Si$_{1-x}$Ge$_{x}$ (x = 0.90625)/In$_{0.375}$Al$_{0.625}$As$_{0.125}$P$_{0.875}$, pseudomorphic on Si$_{0.71875}$Ge$_{0.28125}$(001) by ML-HSE06+SOC (remark: this method failed a lab check) → valence-band edge of Si$_{0.09375}$Ge$_{0.90625}$ above that of In$_{0.375}$Al$_{0.625}$As$_{0.125}$P$_{0.875}$ 1.2 eV
tetragonal Hg4 Mn3 O10 (I4/mmm) by ML-r2SCAN+U → enthalpy of formation -1.1 eV/atom